Output of a DFT surrogate for real and hypothetical materials (not first-principles results):

We ran ML-r2SCAN on a neutral missing Pd atom in Zr2PdPt9 (P4/mmm, no. 123) (Pd-rich) and found that its formation energy E_f is 0.9 eV. When NaSn2I4Br (Cmcm) is calculated with ML-HSE06, the predicted E_gap is 1.9 eV. We ran ML-HSEsol on In2ThBr4 (I4/mmm, no. 139) (remark: without LO-TO splitting) and found that its highest optical phonon frequency at Γ is 185 1/cm. When Ba0.5Pb0.5HfO3/CaHf0.75Ge0.25O3 on NdGaO3(001) is calculated with an ML model of a dielectric-dependent hybrid + spin-orbit coupling (remark: this method failed a lab check), the CBO (CaHf0.75Ge0.25O3 − Ba0.5Pb0.5HfO3) is 1.9 eV. When P63/mmc Re(10-10) on R-3 YI3(0001) is calculated with ML-r2SCAN+rVV10 with HSE06 band edges (remark: this method failed a lab check), the Schottky barrier to the conduction band is 0.7 eV. We ran ML-r2SCAN on Hf4Zr3N (Pm, no. 6) and found that its formation energy from the elements is -0.5 eV atom⁻¹. We ran ML-HSE06 on C13H13BrN2O3 (P-1, no. 2) and found that its predicted E_gap is 3.4 eV. When KSeCN (Pnma, no. 62) is calculated with ML-HSE06, the ion-clamped dielectric constant is 2.8. We ran ML-DD-RSH-CAM on Hf on the Y site in YZnPO (R-3m, no. 166) (remark: further charges may be stable) and found that its acceptor level (0/1-) above Ev is 1.9 eV. When vacancy-mediated Se self-diffusion in Ga9Sb7Se9 (P3m1, no. 156) (ion charge: -2, path: the easiest) is calculated with ML-r2SCAN on a learned potential's paths, the migration barrier is 1.5 eV. We ran ML-r2SCAN on MgTaVCoIr2Sb3 (Cm) and found that its formation energy from the elements is -0.5 eV atom⁻¹. We ran ML-r2SCAN on the (332) surface plane of Mn2Pt (I4/mcm, no. 140) and found that its surface formation energy is 1.7 J/m². When the (010) surface of YInTe3 (Cmc21) is calculated with an ML model of the study of adsorption in HSE06 (starting from r2SCAN+rVV10's structures), the HSE06 ΔE_ads(S) is 1.0 eV. When the (31-2) surface plane of Sc4STe4 (C2/m, no. 12) is calculated with ML-r2SCAN+rVV10, the WF is 3.8 eV. When La9Sm6In10O20 (Immm, no. 71) is calculated with ML-r2SCAN, the formation energy from the elements is -2.8 eV atom⁻¹. When the (001) surface plane of CaGe3Te4 (Pmmm, no. 47) is calculated with ML-r2SCAN+rVV10, the surface formation energy is 0.4 J/m². When β-Ga2O3/β-(InxGa1−x)2O3 (x = 0.25), (010) orientation, at the in-plane lattice constant of β-Ga2O3 is calculated with an ML model of a dielectric-dependent hybrid + spin-orbit coupling (remark: this method failed a lab check), the VBO (β-Ga2O3 − β-In0.5Ga1.5O3) is -0.1 eV. We ran ML-r2SCAN on Sc-Hf-La-O glass (cation ratio Sc:Hf:La = 48:36:16) (remark: a learned potential made the glass) and found that its static dielectric constant ε0 is 21. We ran ML-r2SCAN on Au3Ge2 (Pnma, no. 62) (remark: without LO-TO splitting) and found that its highest optical phonon frequency at Γ is 202 1/cm. When In0.1875Ga0.8125P0.625Sb0.375/Hg0.3125Zn0.6875S0.6875Se0.3125, (110) orientation, at the in-plane lattice constant of ZnSe is calculated with ML-HSE06 + spin-orbit coupling (remark: this method failed a lab check), the CBO (Hg0.3125Zn0.6875S0.6875Se0.3125 − In0.1875Ga0.8125P0.625Sb0.375) is -0.6 eV. When C13H15BrPuO3 (P-1, no. 2) is calculated with ML-r2SCAN+rVV10, the electron band mass is 35 mₑ. We ran ML-r2SCANh on Rb2Sb4S11 (C2/m) and found that its ion-clamped dielectric constant is 5.9. When Na3Ca3Lu3PbF20 (Cc) is calculated with ML-r2SCAN, the hole effective mass mh* is 13 mₑ. We ran ML-r2SCAN+U+rVV10 on Li2MnVO4F (Pnma, no. 62) and found that its predicted E_gap is 2.2 eV.